## orthorhombic InZn2Sc2 (space group Cmmm, no. 65)
ML-DFT (r2SCAN) results
unscreened plasma energy of free electrons: 4.50 eV

## SmPO4 (space group C2/c)
ML-r2SCAN shifted to the HSE06 gap results
refractive index at 589 nm: 1.78

## Ca5Si3AgRh (space group Pm)
ML-DFT (r2SCAN) results
unscreened plasma energy of free electrons: 2.47 eV

## monoclinic Te3F8 (space group P21/c, no. 14)
ML-DFT (r2SCAN) results
Young's modulus: 25.2 GPa

## monoclinic C18H15NO5 (space group Cc, no. 9)
ML-r2SCAN+rVV10 shifted to the HSE06 gap results
birefringence at long wavelengths: 0.31

## orthorhombic LaTl2Br5 (space group Pnma, no. 62)
ML-r2SCAN+rVV10 results
vibrational free energy (1000 K): -594 meV/atom

## tetragonal Ti4N5 (space group I4/m, no. 87)
ML-DFT (r2SCAN) results
rms Fermi velocity: 4.64 ×10⁵ m/s

## monoclinic Y5SnSe6 (space group C2/m, no. 12)
ML-r2SCAN+rVV10 results
reflectance (450 nm): 19.6 %